Estimated by a model fitted to DFT

rhombohedral HgIn(11-20)/tetragonal Pa(101); ML-predicted r²SCAN+rVV10; W_sep 2.3 J/m2
Bi(0001) in contact with CaTiO3(001); ML-predicted r²SCAN+rVV10 (remark: this method failed a lab check: a work of adhesion's change between two substrates); W_sep 0.35 J/m2